TaPd3 (I4/mmm) / ML-PBEsol + spin-orbit coupling / intrinsic resistivity at 300 K 11.2 micro-ohm cm
Zr2GeO6 (I41/a), (103) surface / ML-DFT (r2SCAN) / surface energy 1.49 J/m²
RhTa8C4S8 (R-3m) / ML-hybrid DFT (HSE06) / predicted electronic band gap 0.00 eV
stack of two CrTe2 monolayers / ML-r2SCAN+rVV10 (remark: this method failed a lab check) / separation work 0.509 J/m²
Bi15CoO24 (P-1) / ML-hybrid DFT (HSE06) / predicted electronic band gap 2.78 eV
CaZn2F6(1-10) surface (P-1), from the bulk band edges / ML-hybrid DFT (HSE06) / VBM depth below vacuum 9.51 eV
Au3Cu on top of Si(111) / ML-r2SCAN with HSE06 band edges (remark: this method failed a lab check) / n-type Schottky barrier 0.74 eV
NbTi/a-ZrO2 interface / ML-DFT (r2SCAN) (remark: a learned potential made the glass) / work of separation with slabs frozen at the interface geometry 4.15 J/m²